the crystalline WSn/HfO$_2$ interface was studied in ML-r2SCAN (remark: a learned potential made the glass; this method failed a lab check), where its Φ$_m$,eff equals 4.2 eV. the crystalline HfTaC$_2$/HfSiO$_4$ interface, interfacial oxygen 2 nm⁻² was studied in ML-r2SCAN (remark: a learned potential made the glass; this method failed a lab check), where its Φ$_m$,eff equals 5.3 eV.